Estimates, from a fitted model

Columns: ML-estimated static dielectric constant; ML-estimated Debye temperature [K]; ML-estimated room-temperature thermal conductivity [W/(m K)]
Fe3GdSr4O10: 19.6 410 2.8
monoclinic BeKAsO4 [P2_1/c]: 6.0 433 3.6
Ta0.22Sb0.78N0.81O0.13: 46.3 266 3.0
Ba5Nb2V2O15: 16.4 331 1.4
Y2MnCo0.75Os0.25O6: 17.4 446 2.6
Cs6La2Fe2NiO9: 13.3 211 1.0
CrSbO3: 24.6 442 3.2
Gd4Cd2Br7N3: 12.1 182 1.3
SnGa2TeSe3: 18.3 199 0.9
rhombohedral YH3C3O6 [R3m]: 6.6 392 1.9
rhombohedral Tb2SeF4 [R-3m]: 12.2 322 2.5
W2CdRb2O8: 7.3 221 1.2
Pb2Fe3NdO8: 40.6 353 2.7
CdSr6Si6C3O25: 8.2 457 1.4
ZnIF: 7.4 175 1.6
Sr0.05Ba1.95MgGe2O7: 8.6 370 2.2